Surrogate-model predictions

| crystal | functional | remark | W_sep [J/m2] |
|---|---|---|---|
| Pnma Nb2C(100) deposited on I4_1/a BaAu2O4(100) | ML-estimated r2SCAN+rVV10 | this method failed a lab check: work of separation | 5.08 |